crystal  space group  case  functional  result
(010)-oriented PtCuGeSe3 surface  No. 9  -  ML-RPBE  ΔE_H (RPBE) -0.16 eV
(110)-oriented Ga4Mo5 surface  No. 139  -  ML-RPBE  RPBE E_ad(OH) -0.35 eV
(001)-oriented PbTb2S4 surface  No. 10  -  ML-RPBE  ΔE_H (RPBE) 1.24 eV
(110)-oriented Ge2OF2 surface  No. 12  -  an ML model of the study of adsorption in HSE06+D4 (starting from r2SCAN+rVV10's structures)  HSE06+D4 adsorption energy of hydrogen 1.24 eV
(001)-oriented CuPt7 surface  No. 51  -  an ML model of the study of adsorption in HSE06+D4 (starting from r2SCAN's structures)  HSE06+D4 adsorption energy of fluorine 0.33 eV
(010)-oriented Fe3Ni7 surface  No. 12  -  ML-r2SCAN  oxygen adsorption energy calculated with the r²SCAN functional -0.47 eV
(110)-oriented cubic Laves phase ZrW2 surface  -  -  an ML model of the study of adsorption in HSE06 (starting from r2SCAN's structures)  HSE06-calculated oxygen adsorption energy ΔE_O -2.97 eV
(11-24)-oriented Cr3AlC2 surface  No. 194  -  an ML model of the study of adsorption in HSE06+D4 (starting from r2SCAN's structures)  COOH adsorption energy (HSE06+D4) -1.73 eV
(110)-oriented BiV3O9 surface  No. 15  -  an ML model of the study of adsorption in HSE06 (starting from r2SCAN's structures)  E_ads of OH (HSE06) 2.34 eV
Sc4SnO  C2/c  (001) surface  an ML model of the study of adsorption in HSE06+D4 (starting from r2SCAN's structures)  CO adsorption energy (HSE06+D4) -3.42 eV
(21-34)-oriented Ca4V3O7 surface  No. 148  -  ML-RPBE  ΔE_N (RPBE) -0.28 eV
(0001)-oriented ThNbC2 surface  No. 166  -  an ML model of the study of adsorption in HSE06+D4 (starting from r2SCAN's structures)  HSE06+D4 adsorption energy of sulfur -3.31 eV